Surrogate-model predictions

{"compound": "fcc Cu(100)/monoclinic ZnAs₂(010)", "method": "surrogate r²SCAN+rVV10", "remark": "this method failed a lab check: work of separation", "interfacial work of separation [J/m²]": 1.47}
{"compound": "Fm-3m Ir(110) on Cmcm ZrSi(010)", "method": "surrogate r²SCAN+rVV10", "interfacial work of separation [J/m²]": 5.1}
{"compound": "cubic LaNi₂(111)/rhombohedral Pt₂Te₃(0001)", "method": "surrogate r²SCAN+rVV10", "interfacial work of separation [J/m²]": 1.65}
{"compound": "β-PbF₂(110)/γ-Sr₂GeSe₄(100)", "method": "surrogate r²SCAN+rVV10", "interfacial work of separation [J/m²]": 0.58}
{"compound": "P63/mmc Ti2AlN(10-10) on P42/mnm TiO2(100)", "method": "surrogate r²SCAN+rVV10", "remark": "this method failed a lab check: work of separation", "interfacial work of separation [J/m²]": 1.56}
{"compound": "Pm-3m TiRu(100) on Pm-3m NdCd(100)", "method": "surrogate r²SCAN+rVV10", "interfacial work of separation [J/m²]": 3.63}
{"compound": "orthorhombic AuSn₄(010)/orthorhombic Nb₅B₆(010)", "method": "surrogate r²SCAN+rVV10", "interfacial work of separation [J/m²]": 2.75}
{"compound": "Cmce Ga(111) on I41/amd HfSiO4(100)", "method": "surrogate r²SCAN+rVV10", "remark": "this method failed a lab check: work of separation", "interfacial work of separation [J/m²]": 0.78}